BiAlSb₂ (I4̄2d), Sb antisite on the Bi site, in the growth that favours it most by ML-r2SCAN+rVV10 with HSE06 band edges (remark: further charges may be stable) -> defect formation enthalpy with the Fermi energy at midgap 0.06 eV
PtS(110)/MnTiO₃(011̄2) heterojunction by ML-r2SCAN+rVV10 with HSE06 band edges -> valence band discontinuity ΔEv (positive if higher in PtS) 1.03 eV